Surrogate-model predictions

| formula | symmetry | system | theory | remark | result |
|---|---|---|---|---|---|
| bcc Nb | Im-3m | B interstitial migration | ML-r2SCAN | - | migration barrier 0.94 eV |
| wurtzite AlN | P6_3mc | Sn_{Al}–Mn_{i} center | ML-predicted HSE06 | - | binding energy (positive if they attract) (Fermi level at mid-gap) -0.18 eV |
| bixbyite In2O3 | Ia-3 | Zn on In's site next to interstitial N | estimated HSE06 | - | binding energy (positive if they attract) (Zn_In(-1) + N_i(+2) → Zn_In–N_i(+1)) 1.73 eV |
| zinc-blende GaAs | F-43m | Na on Ga's site next to Si on As's site | ML-predicted HSE06 | - | binding energy (positive if they attract) (between neutral defects) 0.64 eV |
| 4H-SiC | - | Cl_{C}–Be_{i} center | estimated HSE06 | shallow levels aren't counted | transition level above valence band (+5/+3) 0.43 eV |
| ZrSiO4 | I41/amd | Al on Zr's site next to Ga on Zr's site | ML-HSE06 | - | binding energy (positive if they attract) (Al_Zr(-1) + Ga_Zr(-1) → Al_Zr–Ga_Zr(-2)) -0.15 eV |
| α-quartz GeO2 | P3_121 | B interstitial migration, charge state 0 | ML-estimated r2SCAN | - | migration barrier 2.02 eV |
| α-Al2O3 | - | Be_{Al}–Ca_{Al} center | surrogate HSE06 | shallow levels aren't counted | transition level above valence band (0/-1) 1.47 eV |
| tetragonal SnO | - | Li_{Sn}–Zr_{Sn} center | ML-predicted HSE06 | - | binding energy (positive if they attract) (between neutral defects) 0.14 eV |
| low quartz (SiO2) | - | Al_{Si}–N_{O} center | ML-HSE06 | - | binding energy (positive if they attract) (between neutral defects) 1.55 eV |
| beta-Ga2O3 | C2/m | vacancy of O next to interstitial Ga | ML-HSE06 | - | binding energy (positive if they attract) (Fermi level at mid-gap) -0.23 eV |
| hexagonal BN | - | Cd_{B}–P_{B} center | surrogate HSE06 | shallow levels aren't counted | transition level above valence band (+1/0) 3.8 eV |